Hf2Sc3InSn2Sb4 (Cm) | ML-r²SCAN+rVV10 | plasma frequency 2.6 eV
Pu3Al (Pm-3m) | ML-r²SCAN | plasma frequency 2.5 eV
Mg$_{2}$Sb$_{13}$Ir$_{2}$Ru$_{2}$Rh (P$\bar{3}$m1) | ML-r²SCAN | plasma frequency 2.2 eV
AgPd$_{4}$Cu$_{2}$Te (R$\bar{3}$m) | ML-r²SCAN | plasma frequency 4.6 eV